Surrogate-model predictions

1. cubic Cs<sub>2</sub>PbCl<sub>6</sub>(110) with an AlB2-type ThNi<sub>2</sub>(10-10) overlayer: surrogate r²SCAN+rVV10 (remark: this method failed a lab check: work of separation) work of separation W<sub>sep</sub> 1.75 J/m2
2. hexagonal MoC(10-10) with a tetragonal CoSn<sub>2</sub>(110) overlayer: surrogate r²SCAN+rVV10 work of separation W<sub>sep</sub> 2.99 J/m2